Approximate values from a learned model (not first-principles results):

La2CdPdO6 in C2221, at 300 K; ML-r²SCAN; kL (no isotope scattering): 3.0 W m-1 K-1
SiAsSeS glass (atomic ratio Si:As:Se:S = 41:30:22:7); an ML model of a learned potential; ρ: 3.5 g/cm3
(001) UTeO6 surface in P212121, from the bulk band edges; ML-HSE06; ionization energy: 9.7 eV
cubic TiRe(100)/cubic C(100); ML-r2SCAN+rVV10 with HSE06 band edges (remark: this method failed a lab check); n-type barrier height: 4.3 eV
(001) KNa3Ga4Se6 surface in C2/m, from the bulk band edges; ML-HSE06; ionization energy: 4.3 eV
K7NaO in P-6m2; ML-PBEsol; bulk resistivity at room temperature: 7 μΩ·cm
cubic ScN(100)/cubic BaZrO3(100) interface; ML-r2SCAN+rVV10 (remark: this method failed a lab check); separation work: 1.7 J/m²
cubic Rb2TeCl6(110)/cubic MgO(100) interface; ML-r2SCAN+rVV10 (remark: this method failed a lab check); separation work: 0.2 J/m²
WN2 in P63/mmc, N vacancy; ML-HSE06 (remark: further charges may be stable); E(+/0) - E_VBM: 0.6 eV
(110) MgIrGa surface in I41md; ML-r²SCAN; surface energy: 1.3 J/m²
Mo3Be electrode on HfO2; ML-r²SCAN (remark: a learned potential made the glass; this method failed a lab check); effective work function: 3.8 eV
CsRh2S2 in I4/mmm; ML-r2SCAN+rVV10, from the Fermi surface; average Drude plasma frequency: 3.1 eV